# Output of a DFT surrogate for possibly hypothetical materials

crystal	space group	functional	result
(11-20)-oriented Be3Zn2B surface	R-3m	ML-PBEsol	E_vac − EF 4.25 eV
film of proustite Ag3AsS3(11-20) on orthorhombic SiS2(110), fit 2	-	ML-r2SCAN+rVV10 with HSE06 band edges	valence band offset (film relative to the substrate) 2.16 eV